{"compound": "SiGeTe2O8", "space_group": "R3m", "method": "ML-r²SCAN", "hole polaron mass [m_e]": 8.8}
{"compound": "Sr₆Si₂ON", "space_group": "P6₃", "method": "ML-r2SCAN+rVV10", "net moment [μB/atom]": 0.034}
{"compound": "Mn2Al", "space_group": "I4/mmm", "method": "ML-r²SCAN", "states at the Fermi level [per eV per atom]": 0.575}
{"compound": "CuAu(101) on ZrO2(001) (tetragonal zirconia structure)", "method": "ML-r2SCAN+rVV10", "spacing [Å]": 2.09}
{"compound": "non-crystalline B-Pd-C (31 at.% Pd and 30 at.% C, balance B, 2.098 g/cc)", "method": "ML-r2SCAN+rVV10", "remark": "a learned potential made the glass", "mean bond length [Å]": 1.913}
{"compound": "Rh₂Cu₃In₃Nb₂Hf₂Er₃", "space_group": "P-62m", "method": "ML-r²SCAN", "colour CIELAB (L*)": 77.5}
{"compound": "Cl", "space_group": "R-3m", "method": "ML-r2SCAN shifted to the HSE06 gap", "refractive index at 589 nm (along c)": 2.61}
{"compound": "IrCu₂ intermetallic", "space_group": "P4/nmm", "method": "ML-r²SCAN", "largest atomic moment [μB]": 0.40}